These calculated values have been blurred a little, so none is exact

monoclinic HfO2 (P21/c), Si on Hf's site next to interstitial Cu by approximate HSE06 -> binding energy of the 0 complex 1.34 eV
α-Al2O3, titanium atom occupying an aluminum site beside silicon at an aluminum site by approximate HSE06 -> E_C − ε(+2/+1) 4.81 eV
4H-SiC (P63mc), one As atom in place of a host Si atom paired with a single O atom replacing C at nearest-neighbour distance by approximate HSE06 -> transition level below conduction band (+2/+1) 2.02 eV
alpha-GaN, nearest-neighbor pair of a missing Ga atom and Ca in place of one Ga atom by approximate HSE06 (remark: Ca_Ga–v_Ga(+1) can rearrange into a lower defect; the host may rearrange around Ca_Ga–v_Ga(+1); the host may rearrange around Ca_Ga–v_Ga(0); Ca_Ga–v_Ga can rearrange into a lower defect) -> (+1/0) level measured from the valence band maximum 0.61 eV
silicon, Zn_Si substitutional defect in the first coordination shell of B substituting for Si by approximate HSE06 (remark: at or just beyond a band edge in HSE06) -> -2/-3 level relative to the VBM 1.57 eV
hexagonal La2O3, substitutional Sr on the La site and the Si-on-La substitution side by side by approximate HSE06 -> (+1/0) level measured from the valence band maximum 0.66 eV
2H-AlN, Si-on-Al substitution paired with Be occupying one Al site at nearest-neighbour distance by approximate HSE06 (remark: at or just beyond a band edge in HSE06) -> ε(0/-2) − E_V 6.79 eV
beta-Ga2O3 (C2/m), C_O-S_O pair by approximate HSE06 (remark: C_O–S_O(+6) may not be converged; the host may rearrange around C_O–S_O(+6)) -> binding energy for C_O(+4) + S_O(+2) → C_O–S_O(+6) -0.92 eV